Surrogate-model predictions

Compound & Theory & Remark & Work of separation [J/m²] \\
\hline
tetragonal TiAl(101) grown on γ-Sr2GeSe4(010) & ML-r²SCAN+rVV10 & this method failed a lab check: work of separation & 1.3 \\
Cmcm FeAl6(100) on Pnma IrSi(101) & ML-r²SCAN+rVV10 & - & 2.87 \\
P63/mcm Zr5Si3(10-10) on P63/mmc Nb2GaC(0001) & ML-r²SCAN+rVV10 & - & 4.6 \\
tetragonal TiAl(001) grown on cubic TmAu(100) & ML-r²SCAN+rVV10 & - & 3.49 \\
cubic YH2(111) grown on hexagonal Ta2AlC(0001) & ML-r²SCAN+rVV10 & - & 2.59 \\
orthorhombic KO(111) grown on α-GaF3(0001) & ML-r²SCAN+rVV10 & - & 0.92 \\
Ibam SiSe2(010) on Fd-3m ZnFe2O4(100) & ML-r²SCAN+rVV10 & - & 0.76 \\
body-centered cubic Mo(110) grown on CsCl-type ErMg(111) & ML-r²SCAN+rVV10 & - & 3.13 \\
hexagonal MoTe2(0001) grown on monoclinic SrBi2O4(100) & ML-r²SCAN+rVV10 & - & 0.27 \\
monoclinic LaTaO4(100) grown on cubic MgAl2O4(110) & ML-r²SCAN+rVV10 & - & 1.58 \\
Fm-3m CdF2(110) on F-43m ScPdSb(110) & ML-r²SCAN+rVV10 & - & 1.73 \\
Fm-3m Co2MnGe(110) on P4132 Ta3Al2C(110) & ML-r²SCAN+rVV10 & - & 4.17 \\
cubic TmAu(100) grown on tetragonal Ti2N(110) & ML-r²SCAN+rVV10 & - & 3.58 \\
orthorhombic PrScO3(100) grown on orthorhombic Sr2Nb2O7(010) & ML-r²SCAN+rVV10 & - & 1.33 \\
inverse perovskite Ti3AlN(111) grown on hexagonal perovskite Ba5Ta4O15(0001) & ML-r²SCAN+rVV10 & this method failed a lab check: work of separation & 1.61 \\
tetragonal MnGa(001) grown on body-centered cubic Ta(110) & ML-r²SCAN+rVV10 & - & 4.7 \\